Estimates, from a fitted model

Columns: ML-estimated hardness [GPa]; ML-estimated Young's modulus [GPa]
Hf0.94Ti0.06TaC2: 27.1, 504
Zr0.95Se0.05: 2.61, 100
TbPt3B2: 10.0, 210
CaMo4: 5.2, 170
Fe0.075Ni0.175Mn0.25Cd0.25In0.17PSe3: 2.14, 41
KMn2O4: 6.7, 90
Mn3Cu2 [P4/mmm]: 3.95, 150
Pd0.02Au0.98: 1.00, 77
AgC3.2Ca0.8N3: 1.56, 16
Li3O: 1.76, 71
Tl2CoS4: 1.30, 34
tetragonal Si2EuOs2 [No. 139]: 8.7, 190
MgZnSi: 5.9, 120
BeSiAs2: 9.9, 140
Ta0.92Nb0.08N0.927: 29.7, 501
CoCuNiPt: 2.37, 190
FeGa4: 4.88, 160
RbCu2Ni3: 3.79, 100
ClFe2: 2.51, 57
Ti0.33Al0.67N: 24.9, 400
LaHo2PO7: 8.1, 160
Sm2W4O15: 5.0, 90
Ta0.92Pd0.08: 4.62, 200
Pd0.9Au0.1: 1.14, 140